Machine-learning estimates for materials that may not exist (not simulated directly).

* SrSn$_{4}$O$_{9}$ in P321: ML-r²SCAN maximum e$_{31}$,f of a clamped film 0.216 C m⁻²